Calculated results with some random noise added

monoclinic HfO2 (P21/c), Ba on Hf's site next to interstitial F; approximate HSE06 (remark: Ba_Hf–F_i can rearrange into a lower defect); (-1/-3) defect level above the top of the valence band: 2.42 eV